Estimates from a network trained on simulations for materials that may not exist

Q: What does ML-r2SCAN+rVV10 give for hexagonal Cs6TcP4 (P63mc)?
A: The DOS(E_F) is 0.430 per eV per atom.

Q: What does ML-r2SCAN+rVV10 shifted to the HSE06 gap give for monoclinic Na2ZrSnTe8Pb4 (Cm)?
A: The photovoltaic efficiency limit of a 0.5 μm film from direct optical transitions is 18.6 %.

Task: estimate the ML-DFT-r2SCAN result for orthorhombic InNb3O8 (Cmcm).
Answer: crystal density 4.58 g/cm3

Q: What does ML-r2SCAN+U and HSE06 give for W(PO4)F (C2/c)?
A: The ionic part of the relative permittivity is 4.22.

Task: estimate the ML-DFT-r2SCAN result for TiInSb (Fddd).
Answer: elastic modulus c11 146 GPa

Task: estimate the ML-DFT-r2SCAN result for monoclinic Nb12AlGa2SnPb2C6 (Cm).
Answer: imaginary part of the interband dielectric function at 2 eV 20.0

Task: estimate the ML-DFT-HSE06 result for a beryllium-on-lithium antisite in tetragonal Li2BeSiS4 (I-42m) (remark: further charges may be stable).
Answer: (0/-) level's depth below the conduction band minimum 0.29 eV

Q: What does ML-r2SCAN+rVV10 give for amorphous YCH (atomic ratio Y:C:H = 69:27:4, 2.197 g/cm3) (remark: a learned potential made the glass)?
A: The average bond length d_avg is 2.740 Å.

Task: estimate the ML-r2SCAN+rVV10 result for Sb(0001) on B-ended Mo2B(001) (CuAl2 structure) (remark: this method failed a lab check).
Answer: contact angle θ 0 degrees

Task: estimate the ML-r2SCAN+rVV10 shifted to the HSE06 gap result for Hg2ZnSeS2 (Cmc21).
Answer: long-wavelength refractive-index anisotropy 0.040

Task: estimate the ML-DFT-r2SCAN result for ZnMgAl2 (P4/mmm).
Answer: elastic modulus c33 113 GPa

Q: What does ML-r2SCAN+rVV10 shifted to the HSE06 gap give for MgSrTe2 (Amm2)?
A: The direct absorption edge (α = 1 μm⁻¹) is 2.89 eV.

Q: What does ML-DFT-PBEsol give for cubic Y3Cu3Sb4 (I-43d)?
A: The crystal density is 7.36 g/cm3.

Q: What does ML-DFT-r2SCAN give for rhombohedral V3C3Si2 (R32)?
A: The formation energy per atom including spin-orbit coupling is -0.42 eV/atom.

Task: estimate the ML-DFT-r2SCAN result for trigonal Ga8Ag2Ir3Au3 (P-31m).
Answer: imaginary part of the dielectric function at 633 nm 19.0

Task: estimate the ML-DFT-r2SCAN result for cubic Y3Li3Sb4 (I-43d).
Answer: maximum effective transverse piezoelectric stress constant of a clamped thin film 0.52 C/m2

Q: What does ML-r2SCAN shifted to the HSE06 gap give for LuAg3S3 (R-3)?
A: The zero-frequency electronic refractive index is 2.64.

Q: What does ML-DFT-r2SCAN give for La2Pd6GeS (I4mm)?
A: The absorptance averaged over the solar spectrum in the opaque limit is 46.5 %.

Q: What does ML-DFT-r2SCAN give for monoclinic Sc3ZnGe3 (C2/m)?
A: The Young's modulus E is 142 GPa.

Q: What does ML-r2SCAN+rVV10 give for monoclinic Ra2CaAl2Sb4 (C2/m)?
A: The vibrational free energy at 100 K is 15.6 meV/atom.

Task: estimate the ML-DFT-r2SCAN result for orthorhombic Zr2Al9CrMo3Pd45 (Pmma).
Answer: elastic modulus c13 145 GPa

Task: estimate the ML-DFT-r2SCAN result for orthorhombic Zr2CoCu (Amm2).
Answer: 400–700 nm absorption cross section per volume of a sphere in water in the small-particle limit 14.4 μm²/μm³

Q: What does ML-DFT-r2SCAN give for CaTi2O5 (Pbam)?
A: The binding energy of the electron polaron is 312 meV.

Q: What does ML-r2SCAN+rVV10 give for C13H21Cl2FN2Pt (P-1)?
A: The volume is 9.34 A^3/atom.